Estimated by a model fitted to DFT

{"formula": "NbAs(101) on a Co2Si(100) substrate", "xc": "surrogate r2SCAN+rVV10", "work of separation (WoS) [J/m2]": 4.04}
{"formula": "FeNi3(110) on a MnS(100) substrate", "xc": "surrogate r2SCAN+rVV10", "remark": "this method failed a lab check: work of separation", "work of separation (WoS) [J/m2]": 2}
{"formula": "Pm-3m TmAu(110) on Fddd Ag2SeO4(011)", "xc": "surrogate r2SCAN+rVV10", "remark": "this method failed a lab check: work of separation", "work of separation (WoS) [J/m2]": 2.8}
{"formula": "TaBO4(110) on a Sr2Si(100) substrate", "xc": "surrogate r2SCAN+rVV10", "work of separation (WoS) [J/m2]": 0.95}
{"formula": "AgLaOS(001) on a KrF2(112) substrate", "xc": "surrogate r2SCAN+rVV10", "work of separation (WoS) [J/m2]": 1.06}
{"formula": "ZnO(0001)B on a BaZnO2(10-10) substrate", "xc": "surrogate r2SCAN+rVV10", "work of separation (WoS) [J/m2]": 2.23}
{"formula": "Os(0001) on a CaGeN2(001) substrate", "xc": "surrogate r2SCAN+rVV10", "remark": "this method failed a lab check: work of separation", "work of separation (WoS) [J/m2]": 2.87}
{"formula": "Im-3m Nb(110) on Fm-3m Co(110)", "xc": "surrogate r2SCAN+rVV10", "work of separation (WoS) [J/m2]": 4.53}
{"formula": "Zr(0001) on a Sr2TiO4(001) substrate", "xc": "surrogate r2SCAN+rVV10", "remark": "this method failed a lab check: work of separation", "work of separation (WoS) [J/m2]": 1.78}
{"formula": "Nb5Te4(110) on a TiB2(0001) substrate", "xc": "surrogate r2SCAN+rVV10", "work of separation (WoS) [J/m2]": 2.78}
{"formula": "Mg(10-10) on a Cu(100) substrate", "xc": "surrogate r2SCAN+rVV10", "work of separation (WoS) [J/m2]": 2.4}
{"formula": "Ti2O(10-10) on a SiO2(001) (P4_12_12) substrate", "xc": "surrogate r2SCAN+rVV10", "remark": "this method failed a lab check: work of separation", "work of separation (WoS) [J/m2]": 3.49}